Compound, Functional, Remark, Static dielectric constant
amorphous 79.5SiO2-7.8Sc2O3-7.2B2O3-5.4La2O3 (mol%), ML-r2SCAN meta-GGA, a learned potential made the glass, 6.44
amorphous Nb45In27Y17Si11 oxide, ML-r2SCAN meta-GGA, a learned potential made the glass, 17.8
amorphous Si11In7Se82, ML-r2SCAN meta-GGA, a learned potential made the glass, 9.1
amorphous 66ZnO-19WO3-15GeO2 (mol%), ML-r2SCAN meta-GGA, a learned potential made the glass, 12.2
amorphous Si73Na15Sr10Y2 oxide, ML-r2SCAN meta-GGA, a learned potential made the glass, 5.75
amorphous As20Ge18Te28Se34, ML-r2SCAN meta-GGA, a learned potential made the glass, 14.1
amorphous 80.2ZnO-10.2Ga2O3-9.6In2O3 (mol%), ML-r2SCAN meta-GGA, a learned potential made the glass, 13.0
amorphous As52Ge37Ni11 oxide, ML-r2SCAN meta-GGA, a learned potential made the glass, 7.5
amorphous 76.5HfO2-20.4Al2O3-3.1Nb2O5 (mol%), ML-r2SCAN meta-GGA, a learned potential made the glass, 16.3
amorphous 80.2MgO-16.8Al2O3-3Lu2O3 (mol%), ML-r2SCAN meta-GGA, a learned potential made the glass, 9.9
amorphous Si89K11 oxynitride with 55% N, ML-r2SCAN meta-GGA, a learned potential made the glass, 6.87
amorphous 42.9Al2O3-47.1SiO2-10SrO (mol%), ML-r2SCAN meta-GGA, a learned potential made the glass, 7.00
amorphous Si32Ta30Ca28Sr10 oxide, ML-r2SCAN meta-GGA, a learned potential made the glass, 11.2
amorphous 33.9Nb2O5-23.6B2O3-42.5SiO2 (mol%), ML-r2SCAN meta-GGA, a learned potential made the glass, 9.1
amorphous Al85N6H9 at 2.302 g/cm³, ML-r2SCAN meta-GGA, a learned potential made the glass, 15.6
amorphous Ge45Se31As24, ML-r2SCAN meta-GGA, a learned potential made the glass, 19.9
amorphous 85.9ZnO-8.7Ga2O3-5.4SnO2 (mol%), ML-r2SCAN meta-GGA, a learned potential made the glass, 12.5
amorphous Si52Ge24Te24, ML-r2SCAN meta-GGA, a learned potential made the glass, 16.9
amorphous 70.8GeO2-25ZnO-4.2Ga2O3 (mol%), ML-r2SCAN meta-GGA, a learned potential made the glass, 8.6
amorphous B38Co35Si27 oxide, ML-r2SCAN meta-GGA, a learned potential made the glass, 5.73
amorphous 52.3ZnO-26.7SnO2-18.5WO3-2.6In2O3 (mol%), ML-r2SCAN meta-GGA, a learned potential made the glass, 14.7
amorphous As31S6Te49Se14, ML-r2SCAN meta-GGA, a learned potential made the glass, 22.3
amorphous 51.3Y2O3-25.7Na2O-23HfO2 (mol%), ML-r2SCAN meta-GGA, a learned potential made the glass, 15.9
amorphous Si0.95B0.05O1.536N0.293, ML-r2SCAN meta-GGA, a learned potential made the glass, 4.34